Values estimated by a neural network for known or invented materials (not simulated directly):

Calculations on amorphous Fe81Co12Ti7 with ML-r²SCAN (remark: a learned potential made the glass) yield a ⟨CN⟩ of 12.7.